Estimates for ideal, clean interfaces

| Formula | Functional | Remark | Work of separation [J/m^2] |
|---|---|---|---|
| C2/m Nb2Se(100) on Im-3m W(110) | estimated r2SCAN+rVV10 | - | 3.23 |
| Hf(0001)–Sn-terminated Zr2SnC(0001) interface | estimated r2SCAN+rVV10 | this method has passed no lab check, and failed one on pairs that react | 3.54 |
| Ru(0001)–Mo2N(100) interface | estimated r2SCAN+rVV10 | this method has passed no lab check, and failed one on pairs that react | 4.32 |
| ZrB12(110) [Fm-3m]/MnTiO3(10-14) [R-3] interface | estimated r2SCAN+rVV10 | this method failed a lab check: work of separation | 2.4 |
| ScAl3(111) [Pm-3m]/LaRh(001) [Cmcm] interface | estimated r2SCAN+rVV10 | - | 2.28 |
| Ce(111)–W2B(101) interface | estimated r2SCAN+rVV10 | this method has passed no lab check, and failed one on pairs that react | 4 |
| Zr3AlN(010) [Cmcm]/Pt(100) [Fm-3m] interface | estimated r2SCAN+rVV10 | - | 6.18 |
| Pm-3n Nb3Au(100) on P42/nmc HfO2(100) | estimated r2SCAN+rVV10 | this method failed a lab check: work of separation | 2.74 |
| Fm-3m PaAs(100) on Pnma CoB(210) | estimated r2SCAN+rVV10 | - | 2.71 |
| Fm-3m NiSi2(111) on C2/m Pt3Si(11-1) | estimated r2SCAN+rVV10 | - | 3.12 |
| TlF(100) [Pbcm]/ZrS3(001) [P21/m] interface | estimated r2SCAN+rVV10 | - | 0.27 |
| K(110) [Im-3m]/YB12(110) [Fm-3m] interface | estimated r2SCAN+rVV10 | - | 1.4 |
| ZnP2(001) [P43212]/SrF2(111) [Fm-3m] interface | estimated r2SCAN+rVV10 | - | 0.37 |
| PrCd(111) [Pm-3m]/TaTe2(20-1) [C2/m] interface | estimated r2SCAN+rVV10 | - | 1.39 |
| Fm-3m NbC(100) on P63/mmc PtSn(10-11) | estimated r2SCAN+rVV10 | - | 2.15 |
| I41/amd Sn(100) on R3m NiS(10-11) | estimated r2SCAN+rVV10 | - | 1.29 |
| Ta5Si3(110) [I4/mcm]/Ti2O(0001) [P-3m1] interface | estimated r2SCAN+rVV10 | - | 4.96 |
| NiSb2(010) [Pnnm]/AgGaS2(110) [I-42d] interface | estimated r2SCAN+rVV10 | this method failed a lab check: work of separation | 0.7 |
| Nb3Sn(100) [Pm-3n]/Fe(100) [Im-3m] interface | estimated r2SCAN+rVV10 | - | 3.72 |
| Ti2AlN(0001) [P63/mmc]/WSi2(110) [I4/mmm] interface | estimated r2SCAN+rVV10 | - | 5.23 |
| YSi(010) [Cmcm]/SrMg(110) [Pm-3m] interface | estimated r2SCAN+rVV10 | - | 1.12 |
| ThSe(100) [Fm-3m]/SrTe(100) [Fm-3m] interface | estimated r2SCAN+rVV10 | this method failed a lab check: work of separation | 0.4 |
| Pb3O4(100) [Pbam]/Ag2BaSnS4(001) [I222] interface | estimated r2SCAN+rVV10 | - | 0.39 |
| Y4C5(100) [Pbam]/CsBr(110) [Pm-3m] interface | estimated r2SCAN+rVV10 | this method failed a lab check: work of separation | 0.57 |